# Estimates from a network trained on simulations for known or invented materials (not first-principles results)

With ML-r2SCAN, we obtain for Ho₂PN in P2₁, No. 4 a m_h* of 0.44 mₑ. Calculations on InAg2SnAsSe7 in P21 with ML-r2SCAN+rVV10 yield a m_h* of 1.14 mₑ. With ML-r2SCAN+rVV10, we obtain for C₁₂H₁₀Br₂Te in I4₁, No. 80 a m_h* of 5.2 mₑ. Calculations on C₈H₁₄As₆F₂Zn in P-1, No. 2 with ML-r2SCAN+rVV10 yield a m_h* of 2.83 mₑ. Calculations on K₃GaH₆ in P2₁/c, No. 14 with ML-r2SCAN yield a m_h* of 2.96 mₑ. With ML-r2SCAN+rVV10, we obtain for KYCdCl₆ in P-31c, No. 163 a m_h* of 10.2 mₑ. Calculations on PbSnS₂ in Pmc2₁, No. 26 with ML-r2SCAN+rVV10 yield a m_h* of 0.43 mₑ. With ML-r2SCAN, we obtain for sodium metasilicate in P2₁2₁2₁, No. 19 a m_h* of 11.4 mₑ. Calculations on MgHgGe₂As₄ in P6₃/m, No. 176 with ML-r2SCAN yield a m_h* of 0.40 mₑ. With ML-r2SCAN, we obtain for Bi₃Mg₂Ta₃O₁₄ in P1, No. 1 a m_h* of 3.5 mₑ. With ML-r2SCAN+rVV10, we obtain for C₄H₆N₂O₃ in R3m, No. 160 a m_h* of 6.1 mₑ. With ML-r2SCAN+rVV10, we obtain for Cs₂In₈Ge₃Te₁₅Se₅ in C2/m, No. 12 a m_h* of 1.63 mₑ. With ML-r2SCAN+U, we obtain for MgNi4O8 in R-3m a m_h* of 3.01 mₑ. Calculations on C₉H₁₀AsF₄NO₂ in P-1, No. 2 with ML-r2SCAN+rVV10 yield a m_h* of 8.7 mₑ. With ML-r2SCAN+rVV10, we obtain for YSeF in Pnma a m_h* of 0.77 mₑ. Calculations on strontium peroxide in I4/mmm, No. 139 with an ML model of a calculation of effective masses (r2SCAN on HSE06's structure, without spin-orbit coupling) yield an average effective mass of holes of 2.44 mₑ. Calculations on TaSn₈ClO₂F₁₆ in I4₁md, No. 109 with ML-r2SCAN yield a m_h* of 3.7 mₑ. Calculations on Na₄(SO₄)Te in P2/c, No. 13 with ML-r2SCAN yield a m_h* of 6.9 mₑ. Calculations on CaPuGa2O6 in P21/c with ML-r2SCAN yield a m_h* of 9.4 mₑ. With ML-r2SCAN+rVV10, we obtain for C₁₃H₁₁Zr in Pc, No. 7 a m_h* of 7.1 mₑ. With ML-r2SCAN+rVV10, we obtain for KCdHg₃PS₇ in I-4, No. 82 a m_h* of 1.35 mₑ. With ML-r2SCAN, we obtain for Na₂Tl₂SeS₃ in C2, No. 5 a m_h* of 1.06 mₑ. With ML-r2SCAN+rVV10, we obtain for RbSbCl14 in P-1 a m_h* of 8.0 mₑ. With ML-r2SCAN+rVV10, we obtain for KTlBr4 in Pnna a m_h* of 3.9 mₑ.